Surrogate-model predictions

| compound | theory | remark | ideal work of separation [J/m2] |
|---|---|---|---|
| Fm-3m ScSb(100) on P-3m1 Pr2O2Se(0001) | surrogate r2SCAN+rVV10 | this method failed a lab check: work of separation | 0.88 |
| PbF2 (110) [Fm-3m]/Sr2In2O5 (100) [Ima2] interface | surrogate r2SCAN+rVV10 | - | 1.7 |
| Pm-3m LaZn(100) on Pca21 ZrO2(100) | surrogate r2SCAN+rVV10 | this method failed a lab check: work of separation | 2.42 |
| In (101) [I4/mmm]/Sc3InN (110) [Pm-3m] interface | surrogate r2SCAN+rVV10 | - | 1.84 |
| ScGe (010) [Cmcm]/Li2AgSb (110) [F-43m] interface | surrogate r2SCAN+rVV10 | this method failed a lab check: work of separation | 1.17 |
| Nb (110) [Im-3m]/SrMg2Sb2 (0001) [P-3m1] interface | surrogate r2SCAN+rVV10 | this method failed a lab check: work of separation | 1.61 |
| MgCu2 (111) [Fd-3m]/Pt (111) [Fm-3m] interface | surrogate r2SCAN+rVV10 | - | 4.41 |
| Mo5Si3 (110) [I4/mcm]/ScAlN2 (110) [Pmc2_1] [wurtzite (10-10)] interface | surrogate r2SCAN+rVV10 | this method failed a lab check: work of separation | 2.3 |
| I-42d CdGeAs2(100) on I-4 ZnGa2Te4(100) | surrogate r2SCAN+rVV10 | - | 1.23 |
| Ba5Ta4O15 (0001) [P-3m1]/Ba3As2O8 (0001) [R-3m] interface | surrogate r2SCAN+rVV10 | - | 1.5 |
| Co (110) [Fm-3m]/Lu2Sn2O7 (110) [Fd-3m] interface | surrogate r2SCAN+rVV10 | this method failed a lab check: work of separation | 1.39 |
| Fm-3m AgBr(100) on P-3m1 SrZn2As2(10-11) | surrogate r2SCAN+rVV10 | - | 0.82 |
| TaNi3 (010) [Pmmn]/NbPd3 (112) [I4/mmm] interface | surrogate r2SCAN+rVV10 | - | 4.2 |
| Zr (0001) on S-terminated Ti2SC (0001) | surrogate r2SCAN+rVV10 | this method has passed no lab check, and failed one on pairs that react | 3.45 |
| Pt2Ge3 (001) [Pnma]/RbBr (100) [Fm-3m] interface | surrogate r2SCAN+rVV10 | this method failed a lab check: work of separation | 0.31 |
| BaNbO3 (100) [Pm-3m]/Ta4AlC3 (0001) [P6_3/mmc] interface | surrogate r2SCAN+rVV10 | - | 2.61 |
| Fm-3m ZrB12(111) on F-43m YNiSb(100) | surrogate r2SCAN+rVV10 | this method failed a lab check: work of separation | 3.09 |
| Fm-3m RbI(110) on R3m InSe(0001) | surrogate r2SCAN+rVV10 | - | 0.17 |
| I41md TaP(001) on P4132 Ta3Al2C(100) | surrogate r2SCAN+rVV10 | - | 4.66 |
| ThS2 (001) [Pnma]/Rb2PtCl6 (100) [Fm-3m] interface | surrogate r2SCAN+rVV10 | - | 0.5 |
| HfSi (001) [Pnma]/Mo (110) [Im-3m] interface | surrogate r2SCAN+rVV10 | - | 4 |
| Cu (110) [Fm-3m]/PdAs2 (110) [Pa-3] interface | surrogate r2SCAN+rVV10 | - | 2.25 |
| MoSe2 (0001) [P6_3/mmc]/Ba2TiSi2O8 (100) [P4bm] interface | surrogate r2SCAN+rVV10 | - | 0.27 |
| P63/mmc AuSn(10-10) on Fm-3m SrS(100) | surrogate r2SCAN+rVV10 | this method failed a lab check: work of separation | 0.68 |
| CuTe (001) [Pmmn]/TaSi2 (0001) [P6_422] interface | surrogate r2SCAN+rVV10 | - | 1.25 |
| RbTbS2 (10-14) [R-3m]/GdTaO4 (001) [P2/c] interface | surrogate r2SCAN+rVV10 | - | 0.75 |
| CdSe (0001)A [P6_3mc]/MgI2 (0001) [P-3m1] interface | surrogate r2SCAN+rVV10 | - | 0.17 |
| PbF2 (110) [Fm-3m]/SiO2 (100) [I-42d] interface | surrogate r2SCAN+rVV10 | - | 1.88 |
| FeAl6 (100) [Cmcm]/ScNiBi (110) [F-43m] interface | surrogate r2SCAN+rVV10 | this method failed a lab check: work of separation | 2.23 |
| Bi(0001) on CaZrO3(001) (orthorhombic perovskite structure) | surrogate r2SCAN+rVV10 | this method failed a lab check: a work of adhesion's change between two substrates | 0.37 |
| TiO (20-1) [C2/m]/Mg2V2O7 (001) [P-1] interface | surrogate r2SCAN+rVV10 | this method failed a lab check: work of separation | 1.89 |
| Nb5Te4 (100) [I4/m]/La (110) [Fm-3m] interface | surrogate r2SCAN+rVV10 | - | 1.77 |